{"compound": "YRh₄In₃", "space_group": "No. 60", "method": "ML-r2SCAN", "plasmonic quality −ε1/ε2 at 633 nm": 0.01}
{"compound": "CoPd6Au", "space_group": "Fm-3m", "method": "ML-r2SCAN", "plasmonic quality −ε1/ε2 at 633 nm": 0.78}
{"compound": "Ti₆ZnGa₂", "space_group": "No. 12", "method": "ML-r2SCAN", "plasmonic quality −ε1/ε2 at 633 nm": 0.01}
{"compound": "Dy₂Mg₂ScSi₃", "space_group": "No. 36", "method": "ML-r2SCAN", "plasmonic quality −ε1/ε2 at 633 nm": 0.00}
{"compound": "MgPd₈Hf₂", "space_group": "No. 12", "method": "ML-r2SCAN", "plasmonic quality −ε1/ε2 at 633 nm": 0.04}
{"compound": "Y₄SbRuAu₄", "space_group": "No. 127", "method": "ML-r2SCAN", "plasmonic quality −ε1/ε2 at 633 nm": 0.12}
{"compound": "Ag₂PdGa₆", "space_group": "No. 12", "method": "ML-r2SCAN", "plasmonic quality −ε1/ε2 at 633 nm": 0.59}
{"compound": "BaRh₂Zn₃", "space_group": "No. 63", "method": "ML-r2SCAN", "plasmonic quality −ε1/ε2 at 633 nm": 0.35}
{"compound": "Sc₂CuNi₂", "space_group": "No. 71", "method": "ML-r2SCAN", "plasmonic quality −ε1/ε2 at 633 nm": 0.11}
{"compound": "Mn₃Zn₄Ni₂P₂Pd₈", "space_group": "No. 65", "method": "ML-r2SCAN", "plasmonic quality −ε1/ε2 at 633 nm": 0.22}
{"compound": "LaRhNiSi₂", "space_group": "No. 129", "method": "ML-r2SCAN", "plasmonic quality −ε1/ε2 at 633 nm": 0.00}
{"compound": "La₂TiIr₂Ga₃", "space_group": "No. 38", "method": "ML-r2SCAN", "plasmonic quality −ε1/ε2 at 633 nm": 0.11}
{"compound": "SrPd₂Rh", "space_group": "No. 166", "method": "ML-r2SCAN", "plasmonic quality −ε1/ε2 at 633 nm": 0.36}
{"compound": "Nb₃Ni₆Al₂", "space_group": "No. 229", "method": "ML-r2SCAN", "plasmonic quality −ε1/ε2 at 633 nm": 0.18}
{"compound": "La₂Mg₂Cu₃", "space_group": "No. 12", "method": "ML-r2SCAN", "plasmonic quality −ε1/ε2 at 633 nm": 0.55}
{"compound": "Mg2Rh2Si", "space_group": "Immm", "method": "ML-r2SCAN", "plasmonic quality −ε1/ε2 at 633 nm": 0.24}